Calculated results with some random noise added

2H-MoS2 (space group P63/mmc), Re on Mo's site next to a vacancy of S | approximate HSE06 | (0/1−) acceptor level below the conduction band 0.65 eV
3C-silicon carbide (space group F-43m), carbon–vacancy complex (C_Si–V_Si) | approximate HSE06 (remark: C_Si–v_Si(+1) can rearrange into a lower defect; C_Si–v_Si can rearrange into a lower defect) | (1+/0) donor level below the conduction band 1.67 eV
monoclinic HfO2 (space group P21/c), C on O's site next to interstitial Cu | approximate HSE06 (remark: a level of C_O–Cu_i may be missing) | (0/1−) acceptor level below the conduction band 3.51 eV
corundum (alumina), germanium–germanium complex (Ge_Al–Ge_Al) | approximate HSE06 (remark: some electrons of Ge_Al–Ge_Al(-4) may be the host's own) | (2−/4−) transition level below the conduction band -0.02 eV
alpha-gallium nitride, iron–vacancy complex (Fe_Ga–V_N) | approximate HSE06 | (0/1−) acceptor level below the conduction band 0.66 eV
diamond cubic silicon, bismuth-vacancy complex (Bi_Si–V_Si) | approximate HSE06 | (0/1−) acceptor level below the conduction band 0.49 eV